Approximate values from a learned model for possibly hypothetical materials (not simulated directly)

* rhombohedral CaLu2TiO6 in R3, point defect Na_i, at the defect's most favorable μ limit: ML-r²SCAN with HSE06 band edges (remark: further charges may be stable) formation energy with Fermi level in mid gap 0.23 eV
* rhombohedral ZnS (zinc sulfide) in R3m, point defect Ag_Zn, at the defect's most favorable μ limit: ML-r²SCAN+rVV10 with HSE06 band edges (remark: further charges may be stable) formation energy with Fermi level in mid gap 0.15 eV
* monoclinic GeSb4S7 in P2_1/m, point defect S_Sb, at the defect's most favorable μ limit: ML-r²SCAN+rVV10 with HSE06 band edges (remark: further charges may be stable) formation energy with Fermi level in mid gap 1.32 eV
* NiB32As32 in P-43m, interstitial H: an ML model of the study of a defect (r²SCAN, against HSE06's band edges) (remark: further charges may be stable) defect's formation energy in mid-gap, under the growth that favours it 2.42 eV